Output of a DFT surrogate for possibly hypothetical materials

## Cr (space group Im-3m)
ML-r²SCAN, quasi-harmonic to first order results
mean linear thermal expansion at 300 K by r2SCAN: 11.0 10⁻⁶/K

## Sr8Mg3As8PdAu4 (space group R-3m)
ML-r²SCAN+rVV10, quasi-harmonic to first order results
mean linear thermal expansion at 300 K by r2SCAN: 14.1 10⁻⁶/K

## SrAlGe3 (space group P3m1)
ML-r²SCAN, quasi-harmonic to first order results
mean linear thermal expansion at 300 K by r2SCAN: 12.2 10⁻⁶/K

## Sm3TmO6 (space group R-3)
ML-r2SCAN results
mean linear thermal expansion at 300 K: 6.4 ppm/K

## AlGa7Sb8Se32 (space group Cmmm)
ML-r²SCAN, quasi-harmonic to first order results
mean linear thermal expansion at 300 K by r2SCAN: 13.7 10⁻⁶/K

## PtRh2P (space group Cmcm)
ML-r²SCAN, quasi-harmonic to first order results
mean linear thermal expansion at 300 K by r2SCAN: 9.1 10⁻⁶/K

## Sc2TaB2 (space group P2_1)
ML-r²SCAN, quasi-harmonic to first order results
mean linear thermal expansion at 300 K by r2SCAN: 6.8 10⁻⁶/K

## Co2SbO (space group P-6m2)
ML-r²SCAN, quasi-harmonic to first order results
mean linear thermal expansion at 300 K by r2SCAN: 15.7 10⁻⁶/K

## Er3S (space group P4_2/nbc)
ML-r2SCAN results
mean linear thermal expansion at 300 K: 10.4 ppm/K

## MgZrGa (space group I4/mmm)
ML-r2SCAN results
mean linear thermal expansion at 300 K: 11.9 ppm/K

## ZnZrO3 (space group P-3)
ML-r²SCAN, quasi-harmonic to first order results
mean linear thermal expansion at 300 K by r2SCAN: 8.6 10⁻⁶/K

## SrMnPuO6 (space group P-31c)
ML-r²SCAN, quasi-harmonic to first order results
mean linear thermal expansion at 300 K by r2SCAN: 6.9 10⁻⁶/K